Estimated by a model fitted to DFT

* periclase (MgO), nearest-neighbor pair of Sc at a Mg site and Be substituting for Mg: ML-estimated HSE06 binding energy (positive if they attract) (Be_Mg(0) + Sc_Mg(0) → Be_Mg–Sc_Mg(0)) 0.66 eV